Machine-learning estimates for materials that may not exist (not simulated directly).

Calculations on amorphous B53N28H15Si4 at 1.953 g/cm³ with ML-r²SCAN+rVV10 (remark: a learned potential made the glass) yield a modulus of elasticity in tension of 148 GPa.
With ML-r²SCAN+rVV10, we obtain for amorphous (Ta2O5)0.653(ZrO2)0.347 (remark: a learned potential made the glass) a modulus of elasticity in tension of 98 GPa.
With ML-r²SCAN+rVV10, we obtain for amorphous Si42Sn32Ag13Hf13 oxide (remark: a learned potential made the glass) a modulus of elasticity in tension of 87 GPa.
With ML-r²SCAN+rVV10, we obtain for amorphous As23Se19S58 (remark: a learned potential made the glass) a modulus of elasticity in tension of 12.1 GPa.
With ML-r²SCAN+rVV10, we obtain for amorphous (Bi2O3)0.279(Ta2O5)0.271(TiO2)0.341(BaO)0.109 (remark: a learned potential made the glass) a modulus of elasticity in tension of 71 GPa.
With ML-r²SCAN+rVV10, we obtain for amorphous Fe83Al17 oxynitride with 67% N (remark: a learned potential made the glass) a modulus of elasticity in tension of 133 GPa.
With ML-r²SCAN+rVV10, we obtain for amorphous (Al2O3)0.347(HfO2)0.611(Ta2O5)0.042 (remark: a learned potential made the glass) a modulus of elasticity in tension of 151 GPa.
Calculations on amorphous Al0.67B0.33O0.766N0.49 with ML-r²SCAN+rVV10 (remark: a learned potential made the glass) yield a modulus of elasticity in tension of 159 GPa.
With ML-r²SCAN+rVV10, we obtain for amorphous (BaO)0.684(Sc2O3)0.316 (remark: a learned potential made the glass) a modulus of elasticity in tension of 60 GPa.
With ML-r²SCAN+rVV10, we obtain for amorphous Nb0.89Zr0.11O1.122N0.882 (remark: a learned potential made the glass) a modulus of elasticity in tension of 127 GPa.
With ML-r²SCAN+rVV10, we obtain for amorphous HfO1.53N0.313 (remark: a learned potential made the glass) a modulus of elasticity in tension of 159 GPa.
Calculations on amorphous (SnO2)0.608(ZnO)0.258(SiO2)0.103(Ga2O3)0.031 with ML-r²SCAN+rVV10 (remark: a learned potential made the glass) yield a modulus of elasticity in tension of 115 GPa.